# Surrogate-model predictions

At the ML-r2SCAN+rVV10 level, the Sn(100)/ML GaSe contact shows a unrelaxed work of separation of 0.32 J/m². According to ML-r2SCAN+rVV10, the Pt(110)/ML PdS$_2$ contact has a unrelaxed work of separation of 1.81 J/m².